Estimates, from a fitted model

# ML-estimated band gap E_g [electron-volts]; ML-estimated formation energy [eV/at.]; ML-estimated fusion temperature [K]; ML-estimated Debye temperature Θ_D [K]; ML-estimated bulk modulus [GPa]
TiOS 1.18, -2.3, 1600, 440, 90
CaCdSb 0.62, -0.71, 1300, 220, 43.5
Ba2As0.94Sb1.06S5 1.94, -1.2, 1100, 220, 30.4
AgSbP2S1.2Se4.8 1.76, -0.20, 750, 180, 26.1
BaMgZnO2 3.17, -2.3, 1500, 380, 86
La5Cu6.33S6.8P0.2O4 2.18, -2.0, 1600, 310, 86
Sc2Ti2Te2O5 0.61, -2.8, 1700, 320, 63
CsAl0.99Ga0.01Br4 5.78, -1.7, 590, 110, 9.0
Cs2ZnGa2Sn4S13 2.85, -0.9, 1100, 220, 25.5
BaTiTeO6 3.32, -2.5, 1700, 370, 85
Al1.6Ga0.4Ag2Sb2S3Cl8 2.67, -1.0, 540, 160, 15.6
Sr3Sb2S7 2.06, -1.4, 1200, 240, 35.8
In8S0.66Cl14.34 3.06, -1.2, 580, 150, 18.6
KFeH3 (Pnma) 1.90, -0.16, 740, 330, 26.7
NdScSe3 1.24, -2.1, 1700, 260, 70
Rb3EuCoS2Se2 1.58, -1.4, 1200, 170, 25.6
Tb2Te3 (P-3m1) 0.80, -1.6, 1800, 200, 49.5
Yb6Mn2Co2Ni3O18 1.75, -2.6, 1800, 410, 175
Mg0.8Cd0.2Te 2.78, -0.9, 1300, 180, 38.7
Cd4Sb6O13 3.00, -1.4, 1100, 240, 51
Ba2As1.6S5Sb0.4 2.02, -1.2, 1100, 220, 29.6
Ca2GdNbO6 4.06, -3.4, 2400, 480, 142
Ba0.95Ca0.05LiF3 10.19, -3.8, 1200, 410, 74
CsTi0.6W1.4O6 3.33, -2.5, 1400, 310, 75
Li2In2SiO6 4.64, -2.4, 1600, 480, 107
RbCe0.8In0.2Se2 2.23, -1.8, 1400, 180, 31.8
La0.6Bi1.4O3Fe2S2 0.95, -1.5, 1400, 280, 77
SrLa2Si3O10 6.81, -3.5, 1800, 460, 106
Ag2CdSnSe3S 1.31, -0.38, 1100, 170, 45.7
Ga3SiAg3S8 2.91, -0.70, 1200, 260, 51
RbSmSiTe4 1.49, -1.0, 1100, 140, 18.5
MnSnN2 (I-42d) 1.19, -0.22, 1600, 420, 130